Hf6Ta10Bi2PtW12 in P4/mbm; ML-r2SCAN meta-GGA; resistivity times mean free path 15.3 ×10⁻¹⁶ Ω m²
Y7Al3 in C2/m; ML-r2SCAN meta-GGA; resistivity times mean free path 35.1 ×10⁻¹⁶ Ω m²
Ta2CoRh in P6_322; ML-r2SCAN meta-GGA; resistivity times mean free path 22.3 ×10⁻¹⁶ Ω m²
Zr3CuRh2Zn2Al in Amm2; ML-r2SCAN meta-GGA; resistivity times mean free path 16.1 ×10⁻¹⁶ Ω m²
AlYPdAu in Amm2; ML-r2SCAN meta-GGA; resistivity times mean free path 15.6 ×10⁻¹⁶ Ω m²
Hf2ZnOs3 in Fmmm; ML-r2SCAN meta-GGA; resistivity times mean free path 13.2 ×10⁻¹⁶ Ω m²
Ba28Th3Ta7Au11 in C2/m; ML-r2SCAN meta-GGA; resistivity times mean free path 68 ×10⁻¹⁶ Ω m²
Y3Zn8Ga in R3m; ML-r2SCAN meta-GGA; resistivity times mean free path 21.3 ×10⁻¹⁶ Ω m²
Y6NiCo5 in Immm; ML-r2SCAN meta-GGA; resistivity times mean free path 20.1 ×10⁻¹⁶ Ω m²
Ba6AlP in C2/m; ML-r²SCAN+rVV10; resistivity times mean free path 82 ×10⁻¹⁶ Ω m²
Ca21Hf28Cu15Pd7 in P-4; ML-r2SCAN meta-GGA; resistivity times mean free path 37.3 ×10⁻¹⁶ Ω m²
CaRhGa in Pnma; ML-r2SCAN meta-GGA; resistivity times mean free path 16.3 ×10⁻¹⁶ Ω m²
SrNi2Rh in R3m; ML-r2SCAN meta-GGA; resistivity times mean free path 18.7 ×10⁻¹⁶ Ω m²
Er3RuAl3Pd2 in P-62m; ML-r2SCAN meta-GGA; resistivity times mean free path 17.7 ×10⁻¹⁶ Ω m²
Sc2Cr4Al3C3 in C2/c; ML-r2SCAN meta-GGA; resistivity times mean free path 42.6 ×10⁻¹⁶ Ω m²
Mg3ZrAu4 in P4/mmm; ML-r2SCAN meta-GGA; resistivity times mean free path 10.9 ×10⁻¹⁶ Ω m²